Estimates for ideal, clean interfaces

cubic CuS2(100)/orthorhombic SrRuO3(010) interface by ML-r²SCAN+rVV10 -> interface separation energy 1.6 J m-2
orthorhombic Ir3Si4(100)/tetragonal NbGa3(001) interface by ML-r²SCAN+rVV10 -> interface separation energy 3 J m-2
hexagonal C(0001)/tetragonal Pa(110) interface by ML-r²SCAN+rVV10 -> interface separation energy 1 J m-2
hexagonal YB2(11-20)/monoclinic CoGe(001) interface by ML-r²SCAN+rVV10 -> interface separation energy 4.3 J m-2
cubic Pt(111)/tetragonal AuBr(001) interface by ML-r²SCAN+rVV10 (remark: this method failed a lab check: work of separation) -> interface separation energy 0.7 J m-2
Fm-3m Co2MnSi(110) on F-43m BAs(110) by ML-r²SCAN+rVV10 (remark: this method failed a lab check: work of separation) -> interface separation energy 2.3 J m-2
monoclinic Ga2O3(100)/cubic K2O(110) interface by ML-r²SCAN+rVV10 -> interface separation energy 0.9 J m-2
Fm-3m NaF(100) on Pnma CaTiO3(001) by ML-r²SCAN+rVV10 -> interface separation energy 0.5 J m-2
InSe(0001) (P63/mmc)/cubic Na2Se(111) interface by ML-r²SCAN+rVV10 -> interface separation energy 0.2 J m-2
hexagonal WN(0001)/cubic Co2MnGe(110) interface by ML-r²SCAN+rVV10 -> interface separation energy 5.4 J m-2
hexagonal YGa2(0001)/cubic ScS(100) interface by ML-r²SCAN+rVV10 -> interface separation energy 1.4 J m-2
hexagonal Ho(0001)/trigonal SiO2(10-10) interface by ML-r²SCAN+rVV10 (remark: this method failed a lab check: work of separation) -> interface separation energy 3.5 J m-2